Estimates, from a fitted model

For each compound: ML-estimated Debye temperature [K]; ML-estimated thermal conductivity κ [W/mK]
BaCoP = 295, 2.76
W₅SnB₂ = 368, 19.5
SrIr₂Ga₂ = 231, 21.2
Er4RhAu = 178, 2.79
Bi4Se2.12S0.88 = 156, 0.61
Mo₀.₅₂W₀.₄₈ = 409, 142
Cr2PbO4 (Pnma) = 375, 2.78
La0.98Tb0.02Al2 = 348, 15.4
Al₃Ge = 381, 67
Ba₀.₈₆Li₀.₁₄Pb₃ = 126, 10.6
CuZn₂AlO₄ = 431, 5.5
Nb4SiRh = 402, 13.0
Ho2B4RuC4 = 556, 20.6
Sc₀.₉Mg₀.₁ = 346, 10.0
La2C2.3094N0.2566 = 316, 2.85
W₃Ta = 351, 113
Pr2O2.94S0.06 = 354, 2.62
YbNbTiVZr = 209, 11.0
Mg2P = 470, 12.0
ZnFe₃P₈S₁₆ = 277, 2.43
Zr₅Si₄ = 455, 17.0
CuHg2InS4 = 201, 1.47
ScBe₁₃ = 1104, 74
CrPtRh4 = 408, 42.2